All values below are estimates from a machine-learned model of what the named method would give, not calculations or measurements. Some random noise has been added.

Method: ML-estimated HSE06; property: pair binding energy (neutral charge states, negative if unbound); structure: substitutional Ca and Bi on the Ge sublattice side by side in germanium; value: about 1.6 eV.
ML-estimated HSE06 puts the capture energy (drop in energy on adding one neutral interstitial to the neutral cluster) for a vacancy decorated with two Se on adjacent substitutional sites in Si (Fd-3m) with an interstitial Ni atom attached at 2.22 eV.
The interface segregation energy obtained with ML-estimated r2SCAN for substitutional In at the buried interface of HfH2-covered Si(001) (remark: an idealized interface) is -1.2 eV.
The entry for a single vanadium atom replacing Si adjacent to one P atom in place of a host Si atom in SiGe, ordered as zinc blende (the real alloy is random) (remark: all defects neutral) records the ML-estimated HSE06 pair binding energy as 0.9 eV.
Property: relaxed work of adhesion; system: a film of K(110) on B-ended Ta2B(001) (CuAl2 structure) with 4.5 Cr atoms per square nanometre at the interface (remark: this method has passed no lab check, and failed one on pairs that react); ML-estimated r2SCAN+rVV10 value: 1.3 J/m².
We report the ML-estimated HSE06 binding energy for TiO2 (I41/amd) containing the Ni_i defect and a single Ag atom replacing Ti as nearest neighbours (remark: all defects neutral) as 4.2 eV.
For substitutional C at the interface of BaSi on Ge(111) (remark: an idealized interface), ML-estimated r2SCAN gives the interface segregation energy (referenced to the dopant inside the semiconductor, negative if the best interface site attracts it) as -0.55 eV.
Estimated defect-pair binding energy for rutile GeO2 containing an interstitial Sc atom and a single Sc atom replacing Ge as nearest neighbours (remark: all defects neutral) (ML-estimated HSE06): about 3.6 eV.
The short answer is that the ML-estimated HSE06 defect-pair binding energy (all species neutral, positive for attraction) for an extra Ag atom on the monolayer as a nearest neighbour of In at a site normally held by Mo in monolayer MoSe2 is about 1.75 eV.
We report the ML-estimated HSE06 defect binding energy (pair and separate parts all uncharged, positive means bound) for one La atom in place of a host Ge atom directly beside Y substituting for Si in SiGe, ordered as zinc blende (the real alloy is random) as 2.23 eV.
We consider a single Sb atom replacing Si at the interface between ZrRh3 and Si(001) (remark: an idealized interface), for which the ML-estimated r2SCAN segregation energy (negative when the best interface site is more stable than a site inside the semiconductor) is -0.79 eV.
The entry for Pt(111) deposited over 4.2e14 F atoms per square centimetre on rutile-type GeO2(110) (remark: not checked against measurements) records the ML-estimated r2SCAN work of adhesion (energy per area to part the interface into relaxed surfaces, leaving the impurity where the energy is lower) as 0.9 J/m².
Using ML-estimated r2SCAN, we find that the segregation energy (energy change on moving the dopant from inside the semiconductor to its most stable interface site) for the F interstitial located at the SiGe(001)/Mo2C boundary (remark: an idealized interface) is about -1.3 eV.
Method: ML-estimated r2SCAN; property: segregation energy per atom (most stable interface position minus a position inside the semiconductor); structure: Te substituting for Si at the interface of Si(001) with an overlayer of Ta2AlC (remark: an idealized interface); value: -1.5 eV.
Question: For a single InP3V defect in germanium, what is the total binding energy (energy released on assembling the neutral cluster from isolated neutral defects) in ML-estimated HSE06? Answer: 5.2 eV.
Result for SiGe, ordered as zinc blende (the real alloy is random) containing one W atom in place of a host Ge atom and a single Cu interstitial as nearest neighbours, ML-estimated HSE06 level, binding energy (drop in energy from two distant neutral defects to one neutral pair): 2.3 eV.
